# Predictions of a model fitted to DFT for known or invented materials (not first-principles results)

[ML-r2SCAN+rVV10 with HSE06 band edges] YFeO₃(110) covered by SrHg(111) (remark: this method failed a lab check): electron barrier = 0.9 eV